Rb3Cr(O2)4 (I-42m) was studied in ML-r2SCAN (remark: without LO-TO splitting), where its highest phonon wavenumber at q = 0 (without LO–TO splitting) equals 969 cm⁻¹.

monoclinic Tl3SCl (C2/m, No. 12) was studied in ML-r2SCAN+rVV10, where its m_h* equals 0.48 m0.

Interstitial P in Sr3Ga2P4 (Pnnm) was studied in ML-r2SCAN+rVV10 with HSE06 band edges (remark: further charges may be stable), where its (0/-1) charge transition level above the VBM equals 0.66 eV.

Within ML-r2SCAN+rVV10, Rb6Pt2Se3Br7Cl13 (I4/m) is found to have a m_h* of 3.19 m0.

orthorhombic Ba2Ta11Cr4As4Ir3 (Fmmm, No. 69) was studied in ML-r2SCAN, where its electron-phonon resistivity at 300 K equals 91 uOhm cm.

Within ML-r2SCAN+rVV10, Pm-3m ErMg(100) on P21/c Ag2SiS3(001) (remark: this method failed a lab check) is found to have a work of separation (WoS) of 2.87 J m⁻².

Within ML-r2SCAN+rVV10, the (1 0 1) surface of tetragonal Be4Ga2Po3 (I4_1/amd, No. 141) is found to have a vacuum work function of 4.34 eV.

Within ML-r2SCAN+rVV10, a-Nb40Te7Se53 (at.%) (remark: a learned potential made the glass) is found to have a mass density (ρ) of 5.69 g/cc.

Within ML-r2SCAN+rVV10 with HSE06 band edges, a wurtz-stannite AgCd2GaS4(100)/cubic MgS(100) junction is found to have a valence band step from the substrate to the film of 0.35 eV.

Within ML-r2SCAN, a stack with a mixed oxide of beryllium (75%) and strontium (25%) between amorphous SiO2 and amorphous HfO2 (remark: a learned potential made the glass; this method failed a lab check; the HfO2 is largely crystalline) is found to have a ΔVt of -0.315 V.

wurtz-stannite Cu2MgSiS4(110)/bcc Cr(100) was studied in ML-r2SCAN+rVV10 (remark: this method failed a lab check), where its work of separation (WoS) equals 1.67 J m⁻².

The (10-10) surface of hexagonal VGaF8 (P6_3/m, No. 176) was studied in ML-r2SCAN, where its surface energy equals 0.21 J m⁻².